crystal	symmetry	functional	vl [km s⁻¹]
FeCu6Ga	C2/m, monoclinic	ML-r2SCAN meta-GGA	5.1
La4Pu4Ga7Ir4Rh	P4/nmm, tetragonal	ML-r2SCAN meta-GGA	3.6
BaSi3O6	P2_1/m, monoclinic	ML-r²SCAN+rVV10	5.3
Ga3Co17Sn4Ge12	Fm-3m, cubic	ML-r2SCAN meta-GGA	5.4
Gd2Rh2TmPO2	P4mm, tetragonal	ML-r2SCAN meta-GGA	4.5
Sr3InRhO6	R-3c, rhombohedral	ML-r2SCAN meta-GGA	5.8
Ir3Cu	R-3m, rhombohedral	ML-r2SCAN meta-GGA	5.3
ScCr3Co4	P4/mmm, tetragonal	ML-r2SCAN meta-GGA	6.1
AuRhS2	P2/c, monoclinic	ML-r2SCAN meta-GGA	4.4
CaYCo4Al4	P4/mmm, tetragonal	ML-r2SCAN meta-GGA	5.6
Ca6Sn2NTe	Fm-3m	ML-r²SCAN+rVV10	4.8
Bi5Te3Au3	Pmmn, orthorhombic	ML-r2SCAN meta-GGA	2.7
YAgZnAl	F-43m, cubic	ML-r2SCAN meta-GGA	4.5
CaBi2SeO6	R3, rhombohedral	ML-r²SCAN+U	3.4
SrCu2SbAs	P4/nmm, tetragonal	ML-r2SCAN meta-GGA	4.1
Ba2MgZrS5	Cmc2_1, orthorhombic	ML-r2SCAN meta-GGA	4.5
YMg12Sc3Cd4Pd8	Amm2	ML-r2SCAN meta-GGA	4.5
Sc3Mg2Zr	P4/mmm	ML-r2SCAN meta-GGA	5.6
Zr2Pd3Al	P6_3/mmc, hexagonal	ML-r2SCAN meta-GGA	5.3
ZnZrTe3	P2_1/m, monoclinic	ML-r²SCAN+rVV10	3.0
Sc3MnAl3Ge2	P-62m	ML-r2SCAN meta-GGA	6.6
LaAuAl4Ge2	P-3m1, trigonal	ML-r2SCAN meta-GGA	5.0
Al3Ni10Ag4Pd5Au8	P4/mmm, tetragonal	ML-r2SCAN meta-GGA	4.2
LuAgOS	P4/nmm, tetragonal	ML-r2SCAN meta-GGA	4.3